Machine-learning estimates for real and hypothetical materials:

Ga7InSb8 [F-43m], pair of In_Ga and Ga_In antisite defects, charge: 0 by ML-r²SCAN+rVV10 => energy to exchange two nearby atoms -0.08 eV
PdSc3 [Immm], pair of Sc_Pd and Pd_Sc antisite defects, charge: 0 by ML-r²SCAN => energy to exchange two nearby atoms 1.44 eV
SrO [I-43d], O and Sr on each other's sites, charge: 0 by ML-r²SCAN+U => energy to exchange two nearby atoms 8.39 eV
Ba2GaNbO6 [Fm-3m], Ga and Nb on each other's sites, charge: 0 by ML-r²SCAN => energy to exchange two nearby atoms 0.91 eV
Ca2O8V3 [P-1], Ca–V exchange defect, charge: 0 by ML-r²SCAN+U => energy to exchange two nearby atoms 2.33 eV
Y3AuO6 [P-1], O and Au on each other's sites, charge: 0 by ML-r²SCAN => energy to exchange two nearby atoms 5.52 eV
Rh3Sn7 [R-3c], pair of Sn_Rh and Rh_Sn antisite defects, charge: 0 by ML-r²SCAN => energy to exchange two nearby atoms 2.43 eV
CdZn3Te4 [P-43m], Cd and Zn on each other's sites, charge: 0 by ML-r²SCAN+rVV10 => energy to exchange two nearby atoms -0.06 eV
Bi2Cu2O4Te2Th [I4/mmm], pair of Bi_Te and Te_Bi antisite defects, charge: 0 by ML-r²SCAN => energy to exchange two nearby atoms 3.11 eV
NaCl-type GdS, pair of S_Gd and Gd_S antisite defects, charge: 0 by ML-r²SCAN => energy to exchange two nearby atoms 9.92 eV
BaLa3LuO13Si3 [P21], pair of Lu_La and La_Lu antisite defects, charge: 0 by ML-r²SCAN => energy to exchange two nearby atoms 0.65 eV
PtIn32As7P24 [Cmm2], Pt and As on each other's sites, charge: 0 by ML-r²SCAN => energy to exchange two nearby atoms 1.45 eV
LaMo2Zn2 [P4/mmm], Mo and Zn on each other's sites, charge: 0 by ML-r²SCAN => energy to exchange two nearby atoms 1.50 eV
Al16Ra6Rh7 [Fm-3m], pair of Al_Rh and Rh_Al antisite defects, charge: 0 by ML-r²SCAN => energy to exchange two nearby atoms 1.21 eV
B6CoGa5O18 [P-1], pair of Co_B and B_Co antisite defects, charge: 0 by ML-r²SCAN => energy to exchange two nearby atoms 2.70 eV
AlGaSb2 [P-4m2], pair of Al_Ga and Ga_Al antisite defects, charge: 0 by ML-r²SCAN+rVV10 => energy to exchange two nearby atoms -0.01 eV
Bi2K3PuS6 [C2/m], pair of K_Pu and Pu_K antisite defects, charge: 0 by ML-r²SCAN+rVV10 => energy to exchange two nearby atoms 1.12 eV
Pr3Pd6Te5 [Pmmn], Pd and Te on each other's sites, charge: 0 by ML-r²SCAN => energy to exchange two nearby atoms 2.10 eV
Ba2GaO2N [C2/c], Ba and Ga on each other's sites, charge: 0 by ML-r²SCAN => energy to exchange two nearby atoms 4.33 eV
Ca5ClCr3O12 [P63], pair of Ca_Cr and Cr_Ca antisite defects, charge: 0 by ML-r²SCAN => energy to exchange two nearby atoms 4.05 eV
AsHO5Zn2 [P-1], pair of As_Zn and Zn_As antisite defects, charge: 0 by ML-r²SCAN => energy to exchange two nearby atoms 3.84 eV
N4NiSc3 [Immm], pair of Ni_Sc and Sc_Ni antisite defects, charge: 0 by ML-r²SCAN => energy to exchange two nearby atoms 2.26 eV
AlGa5Hf4MnPd19 [P4/m], pair of Al_Ga and Ga_Al antisite defects, charge: 0 by ML-r²SCAN => energy to exchange two nearby atoms 0.01 eV
GeSn [R3m], Ge and Sn on each other's sites, charge: 0 by ML-r²SCAN+rVV10 => energy to exchange two nearby atoms -0.02 eV